ML-DFT (r2SCAN) predicts that CaLaPd4Sn2 in P-6m2 has a universal elastic anisotropy index of 0.3. ML-DFT (r2SCAN) predicts that UPt2Sn in P6_3/mmc, hexagonal has a universal elastic anisotropy index of 0.15. ML-DFT (r2SCAN) predicts that Y2Rh2Pb in P4/mbm has a universal elastic anisotropy index of 0.3. ML-DFT (r2SCAN) predicts that Rb3V5O14 in P31m, trigonal has a universal elastic anisotropy index of 2.8.